# Output of a DFT surrogate

cubic ZnSiSb2 (space group F-43m) by ML-r2SCAN+rVV10 => bulk modulus 57 GPa
hexagonal GaSrSi(0001) surface (space group P63/mmc) by ML-r²SCAN => work function Φ 2.59 eV
orthorhombic Y2SbS(010) surface (space group Cmcm) by ML-BEEF-vdW, on RPBE's structures => CO adsorption energy (BEEF-vdW) -0.75 eV
MgS0.875Se0.125/GaAs0.8125Sb0.1875 on GaAs(001) by ML-HSE06 + SOC (remark: this method failed a lab check) => conduction band offset E_c(GaAs0.8125Sb0.1875) − E_c(MgS0.875Se0.125) -0.49 eV
orthorhombic MnCo8(100) surface (space group Cmcm) by ML-r²SCAN => work function Φ 4.43 eV
rhombohedral FeLa2LiO6 (space group R-3) by ML-r2SCAN+rVV10 and PBEsol+U => ε_inf 7.76
cubic AuY(100) surface (space group Pm-3m) by ML-r²SCAN => E_surf 1.29 J m-2
RuTe2(111) with a ZrSiO4(100) overlayer by ML-r2SCAN+rVV10 with HSE06 band edges => valence band offset E_v(ZrSiO4) − E_v(RuTe2) -3.16 eV